## BaCa2Ga4Pd2 [P-31m, #162]
ML-r2SCAN results
transverse sound velocity: 1.96 km s⁻¹

## Ca2Rh3ZrAs4 [P-4m2, #115]
ML-r2SCAN results
transverse sound velocity: 2.12 km s⁻¹

## Na2Al2AgPdS8 [P2/c, #13]
ML-r2SCAN results
transverse sound velocity: 2.07 km s⁻¹

## BaMg3 [Pmmn, #59]
ML-r2SCAN results
transverse sound velocity: 2.10 km s⁻¹

## ordered W0.25Mo0.75V [Pmmm, #47]
ML-r2SCAN results
transverse sound velocity: 2.85 km s⁻¹

## VIr7 [Fm-3m, #225]
ML-r2SCAN results
transverse sound velocity: 3.43 km s⁻¹

## La2Zn5Si3 [R-3]
ML-r2SCAN results
transverse sound velocity: 2.95 km s⁻¹

## BaLa4MgCo4O14 [P6_3, #173]
ML-r²SCAN+U results
transverse sound velocity: 3.44 km s⁻¹

## HfTa3Rh2 [Fmm2, #42]
ML-r2SCAN results
transverse sound velocity: 2.11 km s⁻¹

## Ag3Zn3Ga2 [C2/m, #12]
ML-r2SCAN results
transverse sound velocity: 1.51 km s⁻¹

## Mn2FeReTe6 [P2_1/c, #14]
ML-r²SCAN+U results
transverse sound velocity: 1.74 km s⁻¹

## barium tetragermanate-type BaSi4O9 [P321, #150]
ML-r2SCAN results
transverse sound velocity: 4.40 km s⁻¹

## Al14ScSn [P4/mmm, #123]
ML-r2SCAN results
transverse sound velocity: 3.13 km s⁻¹

## LiAlF4 [I4_1/a, #88]
ML-r2SCAN results
transverse sound velocity: 3.30 km s⁻¹

## ThLiCu2O2S2 [P4mm]
ML-r2SCAN results
transverse sound velocity: 2.47 km s⁻¹

## CaLaPd2Cu2 [P-3m1, #164]
ML-r2SCAN results
transverse sound velocity: 1.79 km s⁻¹